Estimates, from a fitted model

compound | ML-estimated characteristic Debye temperature [K]
Ge0.2Ga0.8: 270
Zr2Rh0.13Fe0.87: 250
Br3Ga2FeN: 190
LiSn3Pt: 210
CsRu2As2: 220
Ta1.8Mn1.2: 310
Ge8Cu5: 320
YNi2Sn: 290